Machine-learning estimates, not calculations

ML-predicted HSE06 predicts that a nearest-neighbor pair of a Cu_i interstitial and a Ti_Hf substitution in m-HfO2 (remark: shallow levels aren't counted) has a +2/+1 charge-state transition energy above the VBM of 2.39 eV.